Formula, Space group, Method, Remark, Result
InxGa1−xAs (x = 0.6875)/GaAs1−xSbx (x = 0.125) heterostructure (substrate: InP(001)), -, ML-HSE06 + spin-orbit coupling, this method failed a lab check, hole barrier from the first layer into the second -0.20 eV
orthorhombic UIn2Cl3F3, "Amm2, #38", ML-r²SCAN, -, hole mass 2.68 m_e
I41/amd Mg2NF(001) with a Pm-3m NiAl(110) overlayer, -, ML-r²SCAN+rVV10 with HSE06 band edges, this method failed a lab check, electron barrier 1.73 eV
tetragonal Sn3CuIr4Y2, "P-4m2, #115", ML-r²SCAN, -, shear modulus 27.6 GPa